compound; symmetry; method; predicted bandgap [eV]
Cs₃KLi₂P₆Pt₃; Cmmm; ML-GW (G₀W₀@r2SCAN); 1.50
AsSiIn₂; I4̄2d; ML-HSE06+D3; 0.00